{"compound": "InOF", "space_group": "P21/c, monoclinic", "system": "(100) surface, from the bulk band edges", "method": "ML-HSE06", "ionization potential [eV]": 9.1}
{"compound": "Ti5Hf", "space_group": "P6/mmm, hexagonal", "system": "Hf–Ti antisite pair, charge: 0", "method": "ML-r2SCAN", "site-exchange energy for two neighboring atoms [eV]": 0.2}
{"compound": "BiRa2TlO6", "space_group": "I4/m, tetragonal", "method": "ML-r²SCANh", "predicted bandgap energy [eV]": 0.7}
{"compound": "Mg2SrWO6", "space_group": "I4/m", "system": "(100) surface, from the bulk band edges", "method": "ML-r2SCAN", "ionization potential [eV]": 6.8}
{"compound": "Sc3Zn3Mn", "space_group": "P-1", "method": "ML-r²SCAN+rVV10", "bulk modulus B0 [GPa]": 78}
{"compound": "PaFeGaSe3", "space_group": "Cmcm, orthorhombic", "method": "ML-r²SCAN+rVV10", "ħω_p [eV]": 1.2}
{"compound": "Ra2YBiO6", "space_group": "Fm-3m", "system": "(110) surface, from the bulk band edges", "method": "ML-r2SCAN", "ionization potential [eV]": 6.2}
{"compound": "Li2S3O6", "space_group": "Pnma", "system": "(011) surface", "method": "ML-r2SCAN", "ionization potential [eV]": 6.5}
{"compound": "junction between CdTe and ZnxMg1−xTe (x = 0.1875), strained to CdSe0.625Te0.375 (110)", "method": "ML-HSE06 + SOC", "remark": "this method failed a lab check", "conduction band offset ΔEc (positive if lower in CdTe) [eV]": 0.8}
{"compound": "CaSe3", "space_group": "C2/m", "method": "ML-HSE06", "predicted bandgap energy [eV]": 1.0}
{"compound": "Rh3PtBi12Sr2", "space_group": "Cmmm, orthorhombic", "system": "(001) surface", "method": "ML-r2SCAN", "specific surface energy [J m⁻²]": 0.5}
{"compound": "MgSiAs2", "space_group": "Pmc21, orthorhombic", "system": "As–Mg antisite pair, charge: 0", "method": "ML-r²SCAN+rVV10", "site-exchange energy for two neighboring atoms [eV]": 2.3}
{"compound": "body-centered cubic W(100) on top of cubic SrSe(100)", "method": "ML-r²SCAN+rVV10 with HSE06 band edges", "remark": "this method failed a lab check", "n-type Schottky barrier [eV]": 0.3}
{"compound": "Pd(001) on SnO(001) (litharge structure)", "method": "ML-r²SCAN+rVV10 with HSE06 band edges", "n-type Schottky barrier [eV]": 0.0}
{"compound": "TiGe2", "space_group": "P6422, hexagonal", "system": "(11-21) surface", "method": "ML-r2SCAN", "specific surface energy [J m⁻²]": 1.3}
{"compound": "chalcopyrite AgGaTe2(110) covered by cubic LaPt2(110)", "method": "ML-r²SCAN+rVV10", "remark": "this method failed a lab check", "ideal work of separation (W_sep) [J m⁻²]": 1.8}
{"compound": "MoMg3SrSe3O12", "space_group": "Cmcm, orthorhombic", "system": "for T = 300 K", "method": "ML-r2SCAN", "kL (no isotope scattering) [W m-1 K-1]": 2.7}
{"compound": "a-Se31Ge30In30Te9", "method": "ML-r²SCAN+rVV10", "remark": "a learned potential made the glass", "elastic modulus [GPa]": 39}
{"compound": "amorphous Zn46Sb27Se15S12", "method": "ML-r²SCAN+rVV10", "remark": "a learned potential made the glass", "elastic modulus [GPa]": 48}
{"compound": "Ca2OCN2", "space_group": "R-3m, rhombohedral", "system": "nitrogen vacancy (VN)", "method": "ML-HSE06", "remark": "further charges may be stable", "(0/-1) acceptor level above the valence band [eV]": 4.6}
{"compound": "Hg3Pa2Gd3Cs3S15", "space_group": "P21, monoclinic", "method": "ML-HSE06", "predicted bandgap energy [eV]": 2.2}
{"compound": "junction between GaAs1−xPx (x = 0.3125) and Si1−xGex (x = 0.78125), strained to ZnSe (001)", "method": "ML-HSE06 + SOC", "remark": "this method failed a lab check", "valence band offset ΔEv (positive if lower in Si0.21875Ge0.78125) [eV]": -0.5}
{"compound": "Zr4NpN5", "space_group": "R-3m, rhombohedral", "system": "neutral nitrogen vacancy (VN), N-rich growth conditions", "method": "ML-r2SCAN", "defect formation enthalpy ΔHf [eV]": 3.6}
{"compound": "W3MoS14", "space_group": "I41/a", "system": "Si on W's site, in the growth that favours it most", "method": "ML-r²SCAN+rVV10 with HSE06 band edges", "remark": "further charges may be stable", "formation energy with the Fermi level at midgap [eV]": 1.6}